1. Mg9Cu8BiSb2 (P3m1): ML-r²SCAN estimated bandgap energy 0.00 eV
2. Pt3Mo18Ga3In6Mg8 (#2): ML-r²SCAN shear modulus of elasticity 60 GPa
3. UCSn2 (110) surface (#129): ML-r²SCAN work function φ 3.81 eV
4. amorphous (SiO2)0.545(ZrO2)0.385(Nb2O5)0.07: ML-r²SCAN+rVV10 (remark: a learned potential made the glass) energy of formation -3.15 eV atom⁻¹